{"compound": "zinc gallate", "space_group": "Fd-3m", "system": "O interstitial", "method": "ML-r2SCAN with HSE06 band edges", "remark": "further charges may be stable", "transition level above valence band (+1/0) [eV]": 1.3}